Surrogate-model predictions

## zinc-blende GaAs (space group F-43m), Cu on Ga's site next to Ni on Ga's site
estimated HSE results
binding energy of the complex (neutral pair from neutral constituents, positive if bound): 0.19 eV

## zincblende CdTe (space group F-43m, No. 216), lanthanum–iodine defect pair (La_{Cd}–I_{Te})
estimated HSE results
remark: shallow levels aren't counted
trap level E_t − E_v (2+/0): 1.4 eV